Estimates from a network trained on simulations for known or invented materials (not first-principles results)

RaCdSnC₂O₇ in #156 / ML-r2SCAN with spin–orbit coupling / valence spin splitting 1.18 meV
Sr₂OS in #62 / ML-r2SCAN with spin–orbit coupling / valence spin splitting 0.00 meV
Y2Al3In10N15 in I4/mmm / ML-r2SCAN with spin–orbit coupling / valence spin splitting 0.00 meV
IrPTe in Pbca / ML-r2SCAN with spin–orbit coupling / valence spin splitting 0.00 meV
CdCuAgSnTe₄ in #29 / ML-r2SCAN with spin–orbit coupling / valence spin splitting 3.05 meV
Li₂ZnGeSe₄ in #121 / ML-r2SCAN with spin–orbit coupling / valence spin splitting 0.20 meV
Fr₂CeSnS₄ in #10 / ML-r2SCAN with spin–orbit coupling / valence spin splitting 0.00 meV
CH₄CuWSe₄ in #1 / ML-r2SCAN with spin–orbit coupling / valence spin splitting 39.20 meV
C₈H₁₇IF₂Co₃O₂P in #2 / ML-r2SCAN with spin–orbit coupling / valence spin splitting 0.00 meV
MgZn₄O₅ in #36 / ML-r2SCAN with spin–orbit coupling / valence spin splitting 0.01 meV
Hg₃HfO₂F₆ in #164 / ML-r2SCAN with spin–orbit coupling / valence spin splitting 0.00 meV
Cs₃TlW₂Se₈ in #164 / ML-r2SCAN with spin–orbit coupling / valence spin splitting 0.00 meV
Hg(ClO3)2 in P21 / ML-r2SCAN with spin–orbit coupling / valence spin splitting 3.80 meV
Sr₂Sb₂PdO₉ in #1 / ML-r2SCAN with spin–orbit coupling / valence spin splitting 13.17 meV
TlGe₂SbO₈ in #65 / ML-r2SCAN with spin–orbit coupling / valence spin splitting 0.00 meV
SrPdGeO5 in C2/c / ML-r2SCAN with spin–orbit coupling / valence spin splitting 0.00 meV